Neither calculated nor measured, every value below is a machine-learned model's estimate of what the named method would find. Some random noise has been added.

The E_bind (neutral pair from neutral constituents, positive if bound) for P on Zn's site next to Se on O's site in wurtzite ZnO (P63mc), according to ML-HSE, is about -0.1 eV.
What does ML-r²SCAN give for the interfacial dopant segregation energy of the Pt2Ge (Fe2P type)/Si (111) heterointerface hosting Ni at an interstitial site (remark: an idealized interface)? about -1.1 eV.
For reference, the ML-r²SCAN work of separation (relaxed, with the impurity staying on whichever surface gives the lower energy) for In (101) deposited over N at an areal density of 9.1 nm^-2 on TiSi-ended Ti5Si3 (0001) (Mn5Si3 type) (remark: not checked against measurements) is 0.7 J/m2.
With the ML-r²SCAN functional, the segregation energy per dopant atom for an interface between LaOs2 and Si (111) containing a single Cl interstitial (remark: an idealized interface) works out to about -3.2 eV.
The ML-r²SCAN number for the interface segregation energy of In at a site normally held by Si where NbGe2 (CrSi2 type) meets SiGe (110) (remark: an idealized interface) is -0.7 eV.
ML-HSE | the V_Si–Al_Ge pair in zinc-blende Si₀.₅Ge₀.₅ (F4̄3m, no. 216, ordered mixed crystal) | complex binding energy (neutral pair from neutral constituents, energy cost of separating the pair) | 1.65 eV
Estimated segregation energy (final minus initial energy as the dopant leaves the semiconductor interior for the best interface site) for substitutional Te on the Si site at the junction of RhGe and SiGe (110) (remark: an idealized interface) (ML-r²SCAN): -2.5 eV.
When hydrogen incorporated on the carbon sublattice neighboring lanthanum incorporated on the silicon sublattice (H_C–La_Si) in 3C-silicon carbide is treated with ML-HSE, the association energy (neutral pair from neutral constituents, isolated defects minus complex) is 3.67 eV.
The value we adopt for the ML-r²SCAN solute segregation energy (energy with the dopant at its preferred interface site less that with it in the semiconductor) of In at a site normally held by Si where Mo2C meets Si (110) (remark: an idealized interface) is -1.4 eV.
At the ML-HSE level, the overall cluster binding energy (all species neutral, positive when more stable than the fully separated parts) for a single MgC3V defect in diamond-cubic Ge is 2.84 eV.
Entry for Se on a host lattice site at the junction of ScNi2Ga and Si (110) (remark: an idealized interface): ML-r²SCAN interface segregation energy (lowest-energy interface site minus semiconductor bulk site) = -1.78 eV.
With exchange and correlation described by ML-HSE, the binding energy (positive if they attract) (between neutral defects) for a complex of a B-for-Ge substitution and an Ag-for-Si substitution in zinc blende SiGe (F-43m, ordered alloy phase) is 0.7 eV.
Turning to the Tl (0001)/OsB2 (110) (ruthenium diboride type) interface with S at a dose of 8.2e14 cm^-2 (remark: this method has passed no lab check, and failed one on pairs that react), the ML-r2SCAN+rVV10 relaxed separation energy per unit area amounts to 0.9 J/m2.
The ML-r²SCAN data give the relaxed separation work for the Sc (0001)/Si2N2O (110) (sinoite type) junction incorporating an amount of P equivalent to 1.10 ML (remark: not checked against measurements) as 1.4 J/m2.
